formula & space group & functional & remark & predicted band gap [eV] \\
\hline
Ba26Sr9Ga21Cu15 & Imm2, orthorhombic & ML-DFT (r2SCAN) & - & 0.00 \\
Ca12Er4GaNi4Au3 & P4/mmm, tetragonal & ML-DFT (r2SCAN) & 4f levels left out & 0.00 \\
B2Rh2AsGeO2 & P4mm, tetragonal & ML-DFT (r2SCAN) & - & 0.00 \\
AuSc3N2 & P6_3/mmc, hexagonal & ML-DFT (r2SCAN) & - & 0.00 \\